{"compound": "rhombohedral Gd7ScTa2Ge14Ir9Ru14", "space_group": "R-3m", "method": "ML-GGA-PBEsol", "room-temperature resistivity [μΩ-cm]": 53}
{"compound": "orthorhombic Lu2B5Pb2W2BrO18", "space_group": "Pnn2", "system": "O vacancy", "method": "ML-r²SCAN with HSE06 band edges", "remark": "further charges may be stable", "ε(+/0) − E_v [eV]": 3.39}
{"compound": "LaScO3", "space_group": "Pnma", "system": "interstitial O", "method": "ML-HSE06 hybrid DFT", "remark": "further charges may be stable", "ε(+/0) − E_v [eV]": 0.54}
{"compound": "P213 ZrOS(110) on Cmm2 V2MoO8(010)", "method": "ML-r²SCAN+rVV10 with HSE06 band edges", "VBM of the film relative to the substrate [eV]": 0.87}
{"compound": "monoclinic Sr5La5Sn6 intermetallic", "space_group": "C2/m", "system": "neutral Sr vacancy, Sr-rich", "method": "ML-r2SCAN meta-GGA", "ΔE_f [eV]": 1.47}
{"compound": "monoclinic cesium strontium calcium iodide Cs2Sr2CaI8", "space_group": "Cc", "method": "ML-r2SCAN meta-GGA", "predicted band gap [eV]": 4.43}
{"compound": "monoclinic Cs6Si2Ag6Te12S3", "space_group": "P2", "method": "ML-r²SCAN and r²SCAN+rVV10", "static dielectric constant κ": 9.9}
{"compound": "monolayer α-In2Se3 (tetrahedral In down) contacted by TaSe2", "method": "ML-r²SCAN+rVV10 with HSE06 band edges", "remark": "this method failed a lab check", "Φ_Bn [eV]": 1.29}
{"compound": "orthorhombic Mn5Al8Ga2Rh8 intermetallic", "space_group": "Cmcm", "system": "neutral Mn vacancy, Mn-rich", "method": "ML-r2SCAN meta-GGA", "ΔE_f [eV]": 0.46}
{"compound": "rhombohedral rhodium indium antimonide RhInSb3", "space_group": "R-3", "system": "(0001) face", "method": "ML-r2SCAN meta-GGA", "workfunction [eV]": 4.40}
{"compound": "cubic Zr", "space_group": "Im-3m", "system": "dilute Mg impurity", "method": "ML-r2SCAN meta-GGA", "solution energy relative to the elemental solute [eV]": 0.19}
{"compound": "W", "space_group": "Pm-3n", "system": "dilute Zn solute", "method": "ML-r2SCAN meta-GGA", "solution energy relative to the elemental solute [eV]": 0.99}
{"compound": "cubic In4As3P", "space_group": "P-43m", "system": "Li interstitial", "method": "an ML model of the study of a defect (r²SCAN+rVV10, against HSE06's band edges)", "remark": "further charges may be stable", "ΔH_f of the defect at E_F = E_VBM + E_g/2 in its most favorable growth limit [eV]": -0.19}
{"compound": "hexagonal aluminum telluride AlTe", "space_group": "P-62c", "method": "ML-r²SCAN+rVV10", "predicted band gap [eV]": 1.26}
{"compound": "a-Ga–Ag–Se (22 at.% Ga, 18 at.% Ag and 60 at.% Se)", "method": "ML-r²SCAN+rVV10", "remark": "a learned potential made the glass", "formation energy relative to the pure elements [eV/atom]": -0.34}
{"compound": "amorphous Sr44Si25Ta23Sc8 oxide", "method": "ML-HSE06 hybrid DFT", "remark": "a learned potential made the glass", "predicted band gap E_g including band-tail states [eV]": 5.19}